Approximate values from a learned model for real and hypothetical materials.

Task: estimate the ML-r2SCAN with HSE06 band edges result for the interface between LaRh3 and ZnS (110) (remark: this method failed a lab check).
Answer: ΦBn 1.11 eV

Q: What does ML-r2SCAN with HSE06 band edges give for the interface between Cr and 3C-SiC (110) (remark: this method failed a lab check)?
A: The ΦBn is 0.45 eV.

Q: What does ML-r2SCAN with HSE06 band edges give for YPd3 on Si(111) (remark: this method failed a lab check)?
A: The ΦBn is 0.58 eV.

Task: estimate the ML-r2SCAN with HSE06 band edges result for the interface between ScB2 and ZnO (000-1) (remark: this method failed a lab check).
Answer: ΦBn -0.11 eV

Task: estimate the ML-r2SCAN with HSE06 band edges result for the interface between Zr2Cu and β-Ga2O3 (100) (remark: this method failed a lab check).
Answer: ΦBn 0.10 eV

Task: estimate the ML-r2SCAN with HSE06 band edges result for the interface between YH2 and F-terminated diamond (001) (remark: this method failed a lab check).
Answer: ΦBn 0.36 eV

Task: estimate the ML-r2SCAN with HSE06 band edges result for the interface between BeCu and Ge (110) (remark: this method failed a lab check).
Answer: ΦBn 0.51 eV

Task: estimate the ML-r2SCAN with HSE06 band edges result for the interface between PtSn and diamond (110) (remark: this method failed a lab check).
Answer: ΦBn 4.14 eV

Q: What does ML-r2SCAN with HSE06 band edges give for the interface between Ni5Ga3 and Ge (110) (remark: this method failed a lab check)?
A: The ΦBn is 0.52 eV.

Q: What does ML-r2SCAN with HSE06 band edges give for the interface between MoP and ZnO (10-10) (remark: this method failed a lab check)?
A: The ΦBn is -0.05 eV.

Q: What does ML-r2SCAN with HSE06 band edges give for Zr2Pd on SiGe(001) (remark: this method failed a lab check)?
A: The ΦBn is 0.46 eV.

Q: What does ML-r2SCAN with HSE06 band edges give for the interface between Co and β-Ga2O3 (010) (remark: this method failed a lab check)?
A: The ΦBn is 0.90 eV.

Q: What does ML-r2SCAN with HSE06 band edges give for the interface between Zr5Ge3 and H-terminated diamond (111) (remark: this method failed a lab check)?
A: The ΦBn is 4.59 eV.

Task: estimate the ML-r2SCAN with HSE06 band edges result for the interface between V2AlC and GaN (10-10) (remark: this method failed a lab check).
Answer: ΦBn 0.73 eV

Task: estimate the ML-r2SCAN with HSE06 band edges result for the interface between HfSn and Ga2AsP (110) (remark: this method failed a lab check).
Answer: ΦBn 0.94 eV

Task: estimate the ML-r2SCAN with HSE06 band edges result for the interface between ZrH and GaP (001) (remark: this method failed a lab check).
Answer: ΦBn 1.01 eV

Task: estimate the ML-r2SCAN with HSE06 band edges result for the interface between Rh2Sn and ZnO (0001) (remark: this method failed a lab check).
Answer: ΦBn -0.04 eV

Q: What does ML-r2SCAN with HSE06 band edges give for the interface between HfW2 and AlN (10-10) (remark: this method failed a lab check)?
A: The ΦBn is 2.66 eV.

Q: What does ML-r2SCAN with HSE06 band edges give for Gd5Si3 on AlGaN2(000-1) (remark: this method failed a lab check; 4f levels left out)?
A: The ΦBn is 1.85 eV.

Q: What does ML-r2SCAN with HSE06 band edges give for the interface between Zr5Pb3 and H-terminated diamond (001) (remark: this method failed a lab check)?
A: The ΦBn is 4.82 eV.

Task: estimate the ML-r2SCAN with HSE06 band edges result for the interface between RhGa and N-terminated diamond (001) (remark: this method failed a lab check).
Answer: ΦBn 3.29 eV

Q: What does ML-r2SCAN with HSE06 band edges give for the interface between TiNi2Ga and 6H-SiC (0001) (remark: this method failed a lab check)?
A: The ΦBn is 0.80 eV.

Q: What does ML-r2SCAN with HSE06 band edges give for the interface between Nb3Pb and AlGaAs2 (001) (remark: this method failed a lab check)?
A: The ΦBn is 0.89 eV.

Task: estimate the ML-r2SCAN with HSE06 band edges result for the interface between Cu and β-Ga2O3 (-201) (remark: this method failed a lab check).
Answer: ΦBn 0.96 eV